Estimated by a model fitted to DFT

Ti(10-11) [P63/mmc]/Cu3Au(100) [Pm-3m] stack by ML-r2SCAN+rVV10 -> work of separation (WoS) 4.17 J/m²
Ac2O3(0001) [P-3m1]/Ba2ZnN2(110) [I4/mmm] stack by ML-r2SCAN+rVV10 -> work of separation (WoS) 0.99 J/m²
MoC(10-10) [P-6m2]/YSi2(11-20) [P6/mmm] stack by ML-r2SCAN+rVV10 -> work of separation (WoS) 2.78 J/m²
MoO2(100) [P42/mnm]/TiO2(110) [P42/mnm] stack by ML-r2SCAN+rVV10 (remark: this method failed a lab check: work of separation) -> work of separation (WoS) 1.19 J/m²
Sn(110) [I41/amd]/Mg2NF(101) [I41/amd] stack by ML-r2SCAN+rVV10 (remark: this method failed a lab check: work of separation) -> work of separation (WoS) 0.66 J/m²
HgF2(100) [Fm-3m]/BaHCl(001) [P4/nmm] stack by ML-r2SCAN+rVV10 -> work of separation (WoS) 0.9 J/m²
Zr(0001) on NbB(111) (CrB structure) by ML-r2SCAN+rVV10 (remark: this method has passed no lab check, and failed one on pairs that react) -> interfacial cleavage energy 4.53 J/m²
Cu(110) [Fm-3m]/Ti5Si3(0001) [P63/mcm] stack by ML-r2SCAN+rVV10 -> work of separation (WoS) 3.66 J/m²
Fd-3m Gd2Ti2O7(100) on Fm-3m CsH(100) by ML-r2SCAN+rVV10 -> work of separation (WoS) 0.67 J/m²
Ta2Ni(110) [I4/mcm]/RbPrSe2(10-11) [R-3m] stack by ML-r2SCAN+rVV10 (remark: this method failed a lab check: work of separation) -> work of separation (WoS) 1.45 J/m²
YRh2(100) [Fd-3m]/HfB2(11-20) [P6/mmm] stack by ML-r2SCAN+rVV10 -> work of separation (WoS) 4.4 J/m²
NbN(100) [Fm-3m]/TiAlN2(001) [P4/mmm] [rock salt (100)] stack by ML-r2SCAN+rVV10 -> work of separation (WoS) 1.53 J/m²
Pd(001)/VSi2(11−21) (C40 type) stack by ML-r2SCAN+rVV10 (remark: this method has passed no lab check, and failed one on pairs that react) -> interfacial cleavage energy 4.34 J/m²
Fe4N(110) [Pm-3m]/TaC(100) [Fm-3m] stack by ML-r2SCAN+rVV10 -> work of separation (WoS) 2.89 J/m²
Al(111)/V-terminated SrVO3(001) (cubic perovskite type) stack by ML-r2SCAN+rVV10 (remark: this method has passed no lab check, and failed one on pairs that react) -> interfacial cleavage energy 1.5 J/m²
TiSi2(111) [Fddd]/RbI(100) [Fm-3m] stack by ML-r2SCAN+rVV10 (remark: this method failed a lab check: work of separation) -> work of separation (WoS) 0.3 J/m²
P63/mcm Sc5Si3(0001) on P-6m2 TaN(11-20) by ML-r2SCAN+rVV10 -> work of separation (WoS) 3.15 J/m²
F-43m GaP(100) on Pna21 CdP2(100) by ML-r2SCAN+rVV10 -> work of separation (WoS) 1.6 J/m²
TbHg(100) [Pm-3m]/Ta5Si3(211) [I4/mcm] stack by ML-r2SCAN+rVV10 -> work of separation (WoS) 3.33 J/m²
CuAu3(111) [Pm-3m]/Pd2Ge(11-21) [P-62m] stack by ML-r2SCAN+rVV10 -> work of separation (WoS) 2.39 J/m²
I4/mcm Ni2B(110) on Cmcm HfTe5(010) by ML-r2SCAN+rVV10 -> work of separation (WoS) 1.79 J/m²
P63/mmc Lu(0001) on P-4m2 Si3Ge(210) [diamond structure (310)] by ML-r2SCAN+rVV10 (remark: this method failed a lab check: work of separation) -> work of separation (WoS) 3.13 J/m²
Co2FeSi(111) [Fm-3m]/RbTbSe2(10-14) [R-3m] stack by ML-r2SCAN+rVV10 (remark: this method failed a lab check: work of separation) -> work of separation (WoS) 1.44 J/m²
Fm-3m Co2MnSi(111) on Im-3m Na(110) by ML-r2SCAN+rVV10 -> work of separation (WoS) 1.61 J/m²